Estimates only: a machine-learned model predicted what each named method would give, and no value below is a calculation or measurement. Some random noise has been added.

For the relaxed work of separation (cost per unit area of detaching the film, with the impurity on the more favourable face) for a film of Cr(110) on VN(110) (rock salt structure) with 11.3 atoms of O per square nanometre at the interface (remark: not checked against measurements), the ML-r2SCAN value is 1.3 J/m2.
When YVO4(100) (zircon structure) coated with Bi(0001), with 8.2e14 B atoms per square centimetre at the boundary (remark: not checked against measurements) is treated with ML-r2SCAN, the work of separation (relaxed separated slabs minus the joined interface, per unit area, with the impurity on its preferred side) is 0.0 J/m2.
The work of adhesion (energy per area to part the interface into relaxed surfaces, leaving the impurity where the energy is lower) that ML-r2SCAN assigns to Na(110) on TaN-ended ε-TaN-type TaN(0001) with F at a dose of 2.1e14 cm^-2 where the two meet (remark: not checked against measurements) is 1.52 J/m2.
The relaxed separation energy per unit area obtained with ML-r2SCAN for the Cr(110)/NbO(110) (niobium monoxide structure) interface with a sheet density of 8.0e14 S atoms per cm² (remark: not checked against measurements) is about 1.7 J/m².
Evaluating the relaxed work of separation (impurity left on the energetically preferred surface) for Al3Sc(111) bonded to Ta2C(01-11) (anti-CdI2 structure) with 2.9e14 atoms/cm² of O in between (remark: not checked against measurements) with ML-r2SCAN gives 1.8 J/m².
In the ML-r2SCAN+rVV10 description of a film of Bi(0001) on ZrSiO4(101) (zircon structure) with 4.1e14 C atoms per square centimetre at the interface (remark: this method failed a lab check: a work of adhesion's change between two substrates), the impurity-modified work of separation is 0.9 J/m².
ML-r2SCAN | the Ni(001)/delafossite-type PtCoO2(01-12) boundary decorated with 5.1e14 atoms/cm² of H (remark: not checked against measurements) | separation energy per unit area (after relaxation, impurity kept on the side that minimizes the energy) | 2.2 J/m²
Applied to Cu(111) in contact with SrF2(110) (fluorite structure) across an interface containing a sheet density of 1.3e15 Cl atoms per cm² (remark: not checked against measurements), ML-r2SCAN gives the interfacial work of separation as about 0.00 J/m².
As for Ga(010) on polar orthorhombic hafnia-type ZrO2(110) with 5.4e14 S atoms per square centimetre between them (remark: this method failed a lab check: a work of adhesion's change between two substrates), the relaxed separation work with ML-r2SCAN+rVV10 comes out at 1.18 J/m².
Note that the ML-r2SCAN+rVV10 relaxed work of adhesion for the Sb(0001)/PdCoO2(01-12) (delafossite structure) interface with 1.25 ML of B (remark: this method has passed no lab check, and failed one on pairs that react) is 0.5 J/m².
For a system consisting of the Sr(001)/TiC(001) (rock salt structure) stack with O at a dose of 4.5e14 cm^-2 between the layers (remark: not checked against measurements), the ML-r2SCAN relaxed film-substrate work of separation is 0.5 J/m².
In this work, the work of separation for Cr(110) on C-ended WC(0001) (tungsten carbide structure) with 0.46 ML of N trapped beneath the film (remark: not checked against measurements) at the ML-r2SCAN level is 5.0 J/m2.
The ML-r2SCAN number for the work of separation after relaxation of the Ir(111)/rutile-type RuO2(110) stack with 12.8 atoms/nm² of N between the layers (remark: not checked against measurements) is about 0.2 J/m².
Question: For a film of Sb(0001) on orthorhombic perovskite-type LaGaO3(120) with 0.90 ML of Cl at the interface (remark: this method failed a lab check: a work of adhesion's change between two substrates), what is the relaxed film-substrate work of separation in ML-r2SCAN+rVV10? Answer: about 0.8 J/m².
The short answer is that the ML-r2SCAN+rVV10 relaxed work of adhesion for the Ir(111)-on-ReB2(10-10) (rhenium diboride structure) interface carrying Cl impurities at 1.0e15 cm⁻² (remark: this method has passed no lab check, and failed one on pairs that react) is 0.7 J/m².
ML-r2SCAN puts the work of adhesion (energy per area to part the interface into relaxed surfaces, leaving the impurity where the energy is lower) for caesium chloride-type RuSi(110) covered first with 3.6e14 atoms/cm² of B and then with Os(0001) (remark: not checked against measurements) at 3.5 J/m2.
[ML-r2SCAN+rVV10] The relaxed film-substrate work of separation for Cr(110) in contact with tungsten carbide-type TaN(10-10) across an interface containing 1.1e15 B atoms per square centimetre (remark: this method has passed no lab check, and failed one on pairs that react) is 2.2 J/m².
